Estimates from a network trained on simulations for known or invented materials

- junction between Ba0.5Pb0.5HfO3 and LaYO3, coherently strained to (001)-oriented BaSnO3: an ML model of a dielectric-dependent hybrid + SOC (remark: this method failed a lab check) barrier height for holes going from Ba0.5Pb0.5HfO3 to LaYO3 0.39 eV
- C16H16Al2 [No. 14]: ML-r2SCAN+rVV10 hole effective mass mp* 4.3 mₑ
- Ru3Nb3Zn [P-1]: ML-r²SCAN formation energy per atom -0.26 eV atom⁻¹
- Co6CrFe [No. 187]: ML-r²SCAN electrical resistivity at 300 K 19.7 uOhm cm
- film of ScZn on amorphous Al2O3: ML-r²SCAN (remark: a learned potential made the glass; this method failed a lab check) effective work function (EWF) 3.52 eV
- InMnNNi2(10-11) surface [No. 164]: ML-RPBE nitrogen adsorption energy calculated with the RPBE functional 0.44 eV
- MoGe2 [P-3], (01-11) surface: ML-RPBE work function Φ 4.30 eV
- ClO3ScTi(2 0 -3) surface [No. 12], from the bulk band edges: ML-HSE ionization potential 8.66 eV
- junction between LaAl0.25Y0.75O3 and K0.5Na0.5TaO3, coherently strained to (001)-oriented KTa0.25Nb0.75O3: an ML model of a dielectric-dependent hybrid + SOC (remark: this method failed a lab check) barrier height for electrons going from LaAl0.25Y0.75O3 to K0.5Na0.5TaO3 -2.93 eV
- Cr4MgS8 [No. 160]: ML-r²SCAN formation energy per atom -0.98 eV atom⁻¹
- junction between In0.5625Al0.4375As and In0.25Al0.1875Ga0.5625As0.875Sb0.125, coherently strained to (001)-oriented GaAs: ML-HSE06 + SOC (remark: this method failed a lab check) barrier height for electrons going from In0.5625Al0.4375As to In0.25Al0.1875Ga0.5625As0.875Sb0.125 -0.05 eV
- Co0.69Mo0.26P0.05 glass: ML-r²SCAN (remark: a learned potential made the glass) mass density (ρ) 9.25 g cm⁻³
- junction between Al0.75Ga0.25As0.5625Sb0.4375 and In0.75Al0.25As, coherently strained to (001)-oriented InP: ML-HSE06 + SOC (remark: this method failed a lab check) barrier height for holes going from Al0.75Ga0.25As0.5625Sb0.4375 to In0.75Al0.25As 0.11 eV
- GaSbSc [No. 62], Ga and Sb on each other's sites, charge: 0: ML-r²SCAN total energy change on exchanging the positions of two nearby atoms 0.88 eV
- HgGa6GeAs8 [F-43m], neutral As vacancy, As-rich: ML-r2SCAN+rVV10 formation enthalpy 2.12 eV
- cubic Si(100) with a hexagonal YCuO2(10-10) overlayer, lattice match 2: ML-r2SCAN+rVV10 with HSE06 band edges barrier height for holes going from YCuO2 to Si -1.72 eV
- HfLaOxNy glass (Hf:La = 62:38, O:N = 70:30): ML-r2SCAN+rVV10 (remark: a learned potential made the glass) mass density (ρ) 8.25 g cm⁻³
- Fe6In4Nb3O30Y7 [No. 230]: ML-r2SCAN, quasi-harmonic to first order mean linear thermal expansion coefficient at 300 K from r2SCAN 8.6 ppm/°C
- Ba2CaCrN4 [No. 59]: ML-r²SCAN formation energy per atom -1.07 eV atom⁻¹
- junction between KNbO3 and K0.5Na0.5SbO3, coherently strained to (001)-oriented Ba0.5Pb0.5TiO3: an ML model of a dielectric-dependent hybrid + SOC (remark: this method failed a lab check) barrier height for holes going from KNbO3 to K0.5Na0.5SbO3 0.49 eV
- Tm on an AlGaN2(0001) substrate: ML-r²SCAN interface energy -2.46 J/m²
- AuGaSe4Zn2 [No. 121]: ML-r2SCANh (remark: without LO-TO splitting) maximum zone-center phonon frequency (no LO-TO splitting) 244 1/cm
- P4mm BaTiO3(100) on C2/c Bi2Se3O10(110): ML-r2SCAN+rVV10 (remark: this method failed a lab check) work of interfacial separation 0.83 J/m²
- film of rhombohedral Ba3Nb2O8(0001) on tetragonal CuInSe2(110): ML-r2SCAN+rVV10 (remark: this method failed a lab check) work of interfacial separation 0.53 J/m²